formula  space group  case  method  remark  result
C8H10SrClN5Cu2Se2  No. 4  -  ML-r2SCAN with spin–orbit coupling  -  CB spin splitting 0.1 meV
Na8In7As8Pb  No. 13  -  ML-DFT-r2SCAN  -  mh* (DOS) 1.47 m_0
CuVO3  No. 148  point defect Mo_V  ML-r2SCAN with HSE06 band edges  further charges may be stable  (+/0) defect level below the bottom of the conduction band 0.30 eV
CsAsF6 (caesium hexafluoroarsenate)  No. 148  -  ML-DFT-r2SCAN  -  ratio of bulk modulus to shear modulus 2.31